Estimates for ideal, clean interfaces

hcp Er(0001) deposited on trigonal Tm2O2S(0001); estimated r2SCAN+rVV10 (remark: this method failed a lab check: work of separation); work of separation: 2.95 J m-2
P6/mmm YSi2(10-11) on P4/mmm CuAu(110); estimated r2SCAN+rVV10; work of separation: 2.44 J m-2
tetragonal Mn2Au(103) deposited on monoclinic TaSe3(10-1); estimated r2SCAN+rVV10; work of separation: 1.13 J m-2
HfO2(010) [Pbca] deposited on hexagonal Li3P(0001); estimated r2SCAN+rVV10; work of separation: 1 J m-2
Pm-3m CuAu3(100) on Pmmn TaNi3(001); estimated r2SCAN+rVV10; work of separation: 3.5 J m-2
β′-NbRu(101) deposited on hexagonal LaZn5(11-21); estimated r2SCAN+rVV10; work of separation: 3.22 J m-2
tetragonal CuAu(110) deposited on rhombohedral RbTmS2(0001); estimated r2SCAN+rVV10 (remark: this method failed a lab check: work of separation); work of separation: 0.39 J m-2
Fd-3m LuRh2(111) on Fm-3m Yb(100); estimated r2SCAN+rVV10; work of separation: 2.9 J m-2
hexagonal InN(0001)B deposited on monoclinic ZnV2O6(10-1); estimated r2SCAN+rVV10; work of separation: 0.9 J m-2
Pm-3m CoAl(110) on I41/amd Mo2N(100); estimated r2SCAN+rVV10; work of separation: 3.53 J m-2
orthorhombic CoB(210) deposited on cubic AlAs(100); estimated r2SCAN+rVV10 (remark: this method failed a lab check: work of separation); work of separation: 2.13 J m-2
P42/mnm CrO2(100) on F-43m ZnS(110); estimated r2SCAN+rVV10 (remark: this method failed a lab check: work of separation); work of separation: 0.46 J m-2